a-ZrO2 with a crystalline RhTaN2 overlayer | ML-DFT (r2SCAN) (remark: a learned potential made the glass) | rigid work of separation: 2.2 J m⁻²
a-HfSiO4 with a CoSb overlayer | ML-DFT (r2SCAN) (remark: a learned potential made the glass) | rigid work of separation: 0.1 J m⁻²
a-ZrO2 with a ZrLu overlayer | ML-DFT (r2SCAN) (remark: a learned potential made the glass) | rigid work of separation: 4.5 J m⁻²
a-HfO2 with a largely disordered NiTl overlayer, interfacial oxygen 4.5 nm⁻² | ML-DFT (r2SCAN) (remark: a learned potential made the glass) | rigid work of separation: 1.8 J m⁻²
a-SiO2 with a crystalline Hf3TiN4 overlayer | ML-DFT (r2SCAN) (remark: a learned potential made the glass) | rigid work of separation: 0.7 J m⁻²
a-HfO2 with a CdBe overlayer | ML-DFT (r2SCAN) (remark: a learned potential made the glass) | rigid work of separation: 2.1 J m⁻²
a-Al2O3 with a crystalline La3Ta overlayer | ML-DFT (r2SCAN) (remark: a learned potential made the glass) | rigid work of separation: 3.5 J m⁻²
crystalline Zr3YN4 on amorphous HfO2 | ML-DFT (r2SCAN) (remark: a learned potential made the glass) | rigid work of separation: 2.3 J m⁻²